Machine-learning estimates, not calculations

estimated r²SCAN+rVV10 run on film of TaB(010) [Cmcm] on Co2Si(100) [Pnma] finished: work of separation = 6.5 J/m²
estimated r²SCAN+rVV10 run on Al(001)/ruthenium diboride-type RuB2(210) (remark: this method has passed no lab check, and failed one on pairs that react) finished: work of separation = 2.8 J/m²
estimated r²SCAN+rVV10 run on film of WB2(0001) [P63/mmc] on FePt(001) [P4/mmm] finished: work of separation = 6.3 J/m²
estimated r²SCAN+rVV10 run on Fm-3m RbH(110) on Fm-3m MgO(100) finished: work of separation = 0.4 J/m²
estimated r²SCAN+rVV10 run on film of ThGe(100) [Fm-3m] on Pt(100) [Fm-3m] finished: work of separation = 4.3 J/m²
estimated r²SCAN+rVV10 run on Fm-3m Pt(111) on Pm-3m YZn(111) finished: work of separation = 4.3 J/m²
estimated r²SCAN+rVV10 run on Fm-3m Pt(110) on P-3m1 SrMg2As2(10-11) (remark: this method failed a lab check: work of separation) finished: work of separation = 2.5 J/m²
estimated r²SCAN+rVV10 run on film of PtCoO2(0001) [R-3m] on PdCoO2(0001) [R-3m] finished: work of separation = 5.7 J/m²
estimated r²SCAN+rVV10 run on CoAl(110) on V2C(110) (ζ-Fe2N structure) (remark: this method has passed no lab check, and failed one on pairs that react) finished: work of separation = 4 J/m²
estimated r²SCAN+rVV10 run on P63/mmc Be(0001) on P63/mmc WSe2(0001) (remark: this method failed a lab check: work of separation) finished: work of separation = 0.4 J/m²
estimated r²SCAN+rVV10 run on film of Mo2B(001) [I4/mcm] on VN(100) [Fm-3m] finished: work of separation = 4.2 J/m²
estimated r²SCAN+rVV10 run on film of ThCl4(001) [I41/amd] on GaSb(100) [F-43m] finished: work of separation = 0.3 J/m²
estimated r²SCAN+rVV10 run on film of LaRh(001) [Cmcm] on BiInO3(010) [Pna21] (remark: this method failed a lab check: work of separation) finished: work of separation = 2.2 J/m²
estimated r²SCAN+rVV10 run on film of Fe(100) [Im-3m] on RbTbSe2(10-14) [R-3m] (remark: this method failed a lab check: work of separation) finished: work of separation = 1.1 J/m²
estimated r²SCAN+rVV10 run on P63/mmc Pt2Si3(0001) on Fm-3m Ag(100) finished: work of separation = 1.9 J/m²
estimated r²SCAN+rVV10 run on film of ScB2(11-20) [P6/mmm] on MgSiN2(010) [Pna21] (remark: this method failed a lab check: work of separation) finished: work of separation = 2.4 J/m²